Crystal & Symmetry & Case & Theory & Remark & Result \\
\hline
Ge₃Se₂S & Pnma & - & ML-HSE06 & - & high-frequency relative permittivity 11.8 \\
Sr₄AlTaO₈ & Cmmm & Al–Ta antisite pair, charge: 0 & ML-r2SCAN & - & E_f (close antisite pair) 0.66 eV \\
RhBiSb & P21/c & (111) surface & ML-r2SCAN & - & r²SCAN ΔE_ads(H) -0.31 eV \\
(SnO₂)₀.₅₁(HfO₂)₀.₃(ZnO)₀.₁₉ glass & - & - & ML-r2SCAN & a learned potential made the glass & total dielectric constant (electronic + ionic) 15.9 \\
CaRuPF & P4/nmm & - & ML-r2SCAN & - & heat of formation -2.22 eV/atom \\
(100) ZrNiRuAl surface & F4̄3m & - & ML-r2SCAN & - & E_surf 2.31 J m-2 \\
Ca₂Rh₄InGe₃ & P4̄m2 & - & ML-r2SCAN & - & B0 121 GPa \\
Fm-3m Ca(110) on P63/mmc Sc2O2S(0001) & - & - & ML-r²SCAN+rVV10 with HSE06 band edges & this method failed a lab check & n-type Schottky barrier height 0.23 eV \\
Hf2Au on Si(110) & - & - & ML-r2SCAN & - & areal energy density of the interface 0.41 J m-2 \\
(TiO₂)₀.₆₅(TeO₂)₀.₃₅ glass & - & - & ML-r²SCAN+rVV10 & a learned potential made the glass & material density 4.53 g cm⁻³ \\
Ni₃Be/Al₂O₃ interface, with 7 interfacial O atoms per nm² & - & - & ML-r2SCAN & a learned potential made the glass; this method failed a lab check & effective work function 5.66 eV \\
Mn/HfO₂ interface & - & - & ML-r2SCAN & a learned potential made the glass & unrelaxed work of separation 2.91 J m-2 \\
(021) Cu₃NiO₆ surface & Cmmm & - & ML-r2SCAN & - & E_vac − EF 6.36 eV \\
CsKSiF₆ & P312 & - & ML-r2SCAN & - & conduction-band effective mass 0.57 m0 \\
amorphous As24Ge15Sb11Te36Se14 & - & - & an ML model of a learned potential & - & mass density ρm 5.15 g cm⁻³ \\
(102) HgIn₂SnN₄ surface & I4̄2m & - & ML-r2SCAN & - & E_surf 1.30 J m-2 \\